Estimates from a network trained on simulations for real and hypothetical materials (not simulated directly)

compound; space group; theory; remark; result
glassy Sb45Te23Se23S9 (at.%); -; ML-r2SCAN with HSE06's shift; "a learned potential made the glass; this method failed a lab check"; estimated Tauc gap 0.9 eV
Si (100)–LaC2 interface; -; ML-r2SCAN with HSE06 band edges; this method failed a lab check; electron barrier 0.2 eV
ZrCd2Ga4SnI22; C2/m, No. 12; ML-DD-r2SCANH with spin-orbit coupling; -; estimated band gap 2.9 eV
Mo2CoB2(100); P4/mbm, No. 127; ML-DFT-r2SCAN; -; surface energy 3.4 J/m2
ScNbO2(TeO3)2; Cmce, No. 64; ML-DFT-HSE06; -; electronic permittivity 4.5
monolayer ZrS2 on Rh(111); -; ML-r2SCAN+rVV10 with HSE06 band edges; this method failed a lab check; electron barrier 0.6 eV
cubic AlAs (100) on cubic CsPbCl3 (110); -; ML-r2SCAN+rVV10 with HSE06 band edges; -; valence offset (film less substrate) 0.2 eV
glassy Ge21As46S33 (at.%); -; ML-r2SCAN+rVV10; a learned potential made the glass; formation energy 0.0 eV/atom